To the reader: each result here is what a machine-learned model estimates the named functional would give, not a calculation or measurement. Some random noise has been added.

Using ML-estimated r2SCAN+rVV10, we find that the work of adhesion (energy per area to part the interface into relaxed surfaces, leaving the impurity where the energy is lower) for Ni(111)/N-ended Ta2N(11-21) (ε-Fe2N structure) with Al at a coverage of 2/3 ML between film and substrate (remark: this method has passed no lab check, and failed one on pairs that react) is 2.4 J/m².
Q: What is the ML-estimated r2SCAN+rVV10 relaxed work of separation (cost per unit area of detaching the film, with the impurity on the more favourable face) for Mo(110) on CrB-type NbB(111) with 9.7 atoms of S per square nanometre between them (remark: this method has passed no lab check, and failed one on pairs that react)? A: about 1.5 J/m2.
Within ML-estimated r2SCAN+rVV10, the interfacial work of separation (both surfaces relaxed, impurity retained by the one that binds it more strongly) for Fe(110) bonded to Ni2B(101) (CuAl2 structure) with 7.9e14 S atoms per square centimetre in between (remark: this method has passed no lab check, and failed one on pairs that react) comes to 1.9 J/m².
For a system consisting of the Au(001)/Si-ended FeSi-type CoSi(111) stack with 1.2e15 atoms/cm² of H between the layers (remark: this method has passed no lab check, and failed one on pairs that react), the ML-estimated r2SCAN+rVV10 work of separation (relaxed separated slabs minus the joined interface, per unit area, with the impurity on its preferred side) is 1.38 J/m2.
Question: For a layer of In(101) on a substrate of TiSi2(010) (C54 structure) with Cl at 3.7 atoms per nm² sandwiched between them (remark: this method has passed no lab check, and failed one on pairs that react), what is the impurity-modified work of separation in ML-estimated r2SCAN+rVV10? Answer: 1.00 J/m².
If ML-estimated r2SCAN+rVV10 is used for the In(101)-on-TaN(110) (rock salt structure) interface carrying B at a dose of 1.1e15 cm^-2 (remark: this method has passed no lab check, and failed one on pairs that react), the resulting relaxed separation energy per unit area is 1.50 J/m².
